Predictions of a model fitted to DFT:

Compound & Symmetry & Method & Surface energy [J/m²] \\
\hline
YTiNbO6(001) surface & P21/c & ML-r²SCAN+rVV10 & 1.35 \\